Rough figures, taken from calculations and perturbed at random.

For In0.4375Ga0.5625P/AlAs0.1875P0.8125 on Al0.125Ga0.875As(001), the hole barrier from the first layer into the second expected from approximate HSE06+SOC is about 0.39 eV.
Density functional theory with approximate r2SCAN puts the segregation energy (from the interior of Ge) for interstitial Br at the GaAs/Ge(110) interface (sheet concentration of 1.46×10¹⁴ atoms/cm²) (remark: another sort of site lies lower) at about -0.3 eV.
Using approximate HSE06, we find that the top of the highest hop in which the guest moves for vacancy-assisted diffusion of substitutional Al on Ga sites in zinc-blende GaSb (-3 charge state) is about 1.8 eV.
Result for a (10-12) grain boundary in Ru with S in hole 1 and C in hole 3, approximate r2SCAN level, segregation energy per defect: about -1.25 eV.
Density functional theory with approximate r2SCAN puts the free energy of segregation to grain boundaries for rhodium in copper at 750 K at -0.25 eV.
If approximate r2SCAN (VASP, relaxed, k points: 4) is used for Ga_Si at the a-Ti$_{0.50}$Si$_{0.50}$/Si contact (plane 2, site 3, 4 Si neighbours, sample 22), the resulting segregation energy from the bulk is about -0.5 eV.
In the case of vacancy-assisted diffusion of substitutional Ti on Ga sites in zinc-blende GaSb (-2 charge state), the top of the highest hop in which the guest moves from approximate r2SCAN is 1.36 eV.
System: Cl migration by the vacancy mechanism in SnO (P4/nmm, tetragonal, on O's site, paired with a vacancy of O, charge +3) (remark: The lowest form's or the saddle's largest moves, in the smaller cell and then in HSE06, add up to over 0.8 Å, so HSE06's value is less sure); functional: approximate r2SCAN; upper bound on the migration barrier (in all three dimensions): about 2.62 eV.
What does approximate PBE0 give for the transition level above valence band (+1/0) of a complex of F at an interstitial site and a Nb substitutional on Hf (F$_\text{i}$–Nb$_\text{Hf}$) in monoclinic HfO$_{2}$ (remark: Nb_Hf–F_i can rearrange into a lower defect)? 1.0 eV.
